Estimated by a model fitted to DFT

Crystal	Space group	Case	Functional	Remark	Result
4H-SiC	P63mc	interstitial C next to interstitial K	surrogate HSE06	shallow levels aren't counted	trap level Et − Ev (+1/0) 1.79 eV
diamond cubic Si	Fd-3m	Mg on Si's site next to P on Si's site	ML-estimated HSE06	shallow levels aren't counted	trap level Et − Ev (0/-1) 0.32 eV